Within ML-DFT (r2SCAN), CaN2 (calcium diazenide) (I4/mmm) is found to have a ρ_calc of 2.79 g/cm^3.